We used a machine-learned model to estimate what the named method would give for every value below; these are not calculations or measurements. Some random noise has been added.

If you need the cumulative binding energy for a vacancy decorated with three Sb and one Zn on adjacent substitutional sites in Si (Fd-3m) (remark: all defects neutral), ML-estimated HSE06 gives 7.0 eV.
The ML-estimated HSE06 prediction for the defect-defect binding energy of a complex of S substituting for Ge and the Ga-on-Ge substitution at nearest-neighbour separation in SiGe (F-43m) (remark: all defects neutral) is about 1.1 eV.
Property: interface segregation energy; system: Be at a site normally held by Ge at the YSn3/Ge(001) interface (remark: an idealized interface); ML-estimated r2SCAN value: -0.6 eV.
Q: What is the ML-estimated HSE06 binding energy for the first-neighbour pair formed by the O interstitial and one Al atom in place of a host In atom in zinc-blende InP (remark: all defects neutral)? A: about 0.78 eV.
In this work, the interstitial detachment energy (cost of moving the added interstitial far from the cluster, all species neutral) for the defect in silicon made by adding Zn at an interstitial site to the vacancy-dopant cluster As3V at the ML-estimated HSE06 level is 4.3 eV.
The ML-estimated HSE06 data give the neutral-interstitial binding energy for interstitial Mo held at a vacant site bordered by two N in substitutional positions in Ge (Fd-3m) as 3.61 eV.
The ML-estimated HSE06 result for the pair binding energy (neutral charge states, negative if unbound) of a single Li interstitial paired with the C interstitial at nearest-neighbour distance in polar orthorhombic HfO2 is 3.2 eV.
